Machine-learning estimates, not calculations

alpha-quartz SiO2 (P3221), Ba at a site normally held by Si next to B at a site normally held by Si by ML-estimated HSE06 (remark: shallow levels aren't counted) => location of ε(-2/-3) above the valence band edge 4.98 eV
HfO2, Ru(i) with charge +4, polar orthorhombic by ML-estimated r2SCAN => energy barrier for diffusion (excluding formation) 3.09 eV
ZrO2, Mo_i with charge +4, tetragonal by ML-r2SCAN => energy barrier for diffusion (excluding formation) 2.19 eV
4H-SiC (P63mc), nearest-neighbour configuration of one Cu atom in an interstitial position and Ta on the C sublattice by estimated HSE06 => binding energy with the Fermi level at the valence band's top -0.12 eV